{"formula": "melt-quenched amorphous Si0.47Al0.26Sr0.18Mg0.09O1.46N0.093", "xc": "ML-HSE06 hybrid DFT", "remark": "a learned potential made the glass", "predicted Eg (with band tails) [eV]": 4.8}